Predictions of a model fitted to DFT

[ML-r2SCAN] Si(100) with a NbCrN overlayer, with Ag segregation: interface energy per unit area = 0.8 J m-2
[ML-r2SCAN] Eu on α-Ga2O3(0001): interface energy per unit area = -5.4 J m-2
[ML-r2SCAN] Ga2AsSb(001) with a Nb2Se3 overlayer: interface energy per unit area = 0.7 J m-2
[ML-r2SCAN] Ti2Pd3 on H-terminated diamond(001): interface energy per unit area = 1.7 J m-2